Estimated by a model fitted to DFT

formula; space group; case; theory; remark; result
rutile tin dioxide; P42/mnm, No. 136; In_Sn-Li_Sn associate; ML-predicted HSE; shallow levels aren't counted; (0/-1) charge transition level above the VBM 1.06 eV
diamond cubic silicon; -; In_Si-Pd_Si associate; surrogate HSE; shallow levels aren't counted; (0/-1) charge transition level above the VBM 0.76 eV
quartz (silica); P3221, No. 154; V_Si-H_i associate; ML-estimated HSE; shallow levels aren't counted; (+1/0) charge transition level above the VBM 2.2 eV
4H-silicon carbide; -; F_Si-Ge_Si associate; surrogate HSE; shallow levels aren't counted; (0/-1) charge transition level above the VBM 2.19 eV
A-type lanthanum oxide; -; Cu_La-Be_i associate; surrogate HSE; shallow levels aren't counted; (-2/-4) charge transition level above the VBM 5.19 eV
α-alumina; R-3c, No. 167; Ge_Al-F_i associate; ML-predicted HSE; shallow levels aren't counted; (+1/0) charge transition level above the VBM 1.3 eV
wurtzite AlN; P63mc; P on N's site next to Zr on Al's site; surrogate HSE; shallow levels aren't counted; (+2/+1) charge transition level above the VBM 0.42 eV
rhombohedral lanthanum aluminate; R-3c, No. 167; Mg_La-Si_Al associate; ML-predicted HSE; shallow levels aren't counted; (+1/0) charge transition level above the VBM 0.28 eV
baddeleyite (zirconia); -; B_Zr-Hf_Zr associate; estimated HSE; shallow levels aren't counted; (-2/-3) charge transition level above the VBM 5.18 eV
monoclinic HfO2; P21/c; As on Hf's site next to Sn on Hf's site; estimated HSE; shallow levels aren't counted; (-3/-5) charge transition level above the VBM 5.19 eV
wurtzite gallium nitride; -; O_N-W_Ga associate; ML-predicted HSE; shallow levels aren't counted; (+1/0) charge transition level above the VBM 2.96 eV
zinc-blende Si0.5Ge0.5; -; Se_Ge-Cu_i associate, ordered alloy; surrogate HSE; shallow levels aren't counted; (+3/+1) charge transition level above the VBM 0.08 eV